| formula | symmetry | theory | result |
|---|---|---|---|
| ZrTi3Ir4 | P4/mmm | ML-r2SCAN meta-GGA | C13 177 GPa |
| tetragonal Ca2CrPbO6 | P4/mmm | ML-r2SCAN+U | estimated smallest valence-to-conduction band separation at the same k-point 0.77 eV |